P6/mmm YSi2(10-11) on P63/mmc Re(0001) / ML-r²SCAN+rVV10 (remark: this method failed a lab check) / work of separation (WoS): 3.56 J m⁻²
SiSn3Sb2W6 (space group P-1, #2), (01-1) slab / ML-r²SCAN / work function: 4.51 eV
Pd3Co2 (space group C2/c, #15), (001) slab / ML-r²SCAN / work function: 4.73 eV
SnAl2Pd8 (space group Immm, #71), (013) slab / ML-r²SCAN / work function: 4.64 eV
CuS on Si(001) / ML-r²SCAN with HSE06 band edges (remark: this method failed a lab check) / electron injection barrier: 0.34 eV
MgAgP (space group F-43m, #216) / ML-r²SCAN / optical dielectric constant: 10.9
rubidium chloride (100) (Fm-3m)/Cu2HgSiTe4(001) (I-42m) / ML-r²SCAN+rVV10 (remark: this method failed a lab check) / work of separation (WoS): 0.31 J m⁻²
β-Al0.5In0.25Ga1.25O3/β-AlGaO3 heterojunction on a (010) β-Sc2O3 substrate / an ML model of a dielectric-dependent hybrid with spin–orbit coupling (remark: this method failed a lab check) / VBO (β-Al0.5In0.25Ga1.25O3 − β-AlGaO3): 0.13 eV
Ga2Sr2O5 (space group Pbam, #55), (100) slab / ML-r²SCAN / VBM depth below vacuum: 5.20 eV
Sc2SbAsS6 (space group R-3m, #166) / ML-r²SCAN+rVV10 / lattice contribution to the thermal conductivity at 300 K (directional average, single isotope per element, r2SCAN + BTE): 2.66 W/(m·K)
MgCa6Sr2 (space group C2/m, #12) / ML-r²SCAN / K_0: 17.1 GPa
Zn4P6N12S (space group I-43m, #217), Se_N / ML-HSE (remark: further charges may be stable) / E(+1/0) - E_VBM: 4.11 eV